Surrogate-model predictions for known or invented materials (not first-principles results):

crystal; symmetry; system; method; remark; result
ZnWSe4; P21/c; at 300 K; ML-DFT (r2SCAN); -; median τ_ph (heat carriers) 13.4 ps
Mg3Pt12Al; P4/mmm; -; ML-DFT (r2SCAN); -; real part of the relative permittivity at 633 nm -1.8
La2ZnIn2NiPd7; Cmc21; -; ML-DFT (r2SCAN); -; phonon free energy at 1000 K -479 meV/atom
AcLaB6O12; P21; -; ML-DFT (r2SCAN); -; maximum phonon frequency 1457 cm-1
Ca3Si3SeO11; P-4m2; -; ML-DFT (r2SCAN); -; energy separation between the two lowest conduction bands 0.20 eV
Ca3MgZr3Cu4; P63/mmc; -; ML-DFT (r2SCAN); -; interband ε_2 at 0.5 eV 68
Sc4Cu2PtGa; R-3m; -; ML-DFT (r2SCAN); -; DOS at the Fermi level (SOC included) 0.574 per eV per atom
RuPd2Te2; R-3m; -; ML-DFT (r2SCAN); -; unscreened Drude plasma energy 4.06 eV
DyMn2Co3; P63mc; -; ML-DFT (r2SCAN); -; ħω_p,min 2.37 eV
Ba2C3O8; P21/c; -; ML-DFT (r2SCAN); -; position of the strongest infrared absorption band 1526 cm-1
CuBi2S4; Fd-3m; -; ML-DFT (r2SCAN); -; bulk resistivity × electron mean free path 34.5 ×10⁻¹⁶ Ω m²
SrIn2S4; Fddd; Br at the S position (BrS), in the growth that favours it most; ML-r2SCAN+rVV10 with HSE06 band edges; further charges may be stable; formation energy at the VBM for charge state +1 -1.16 eV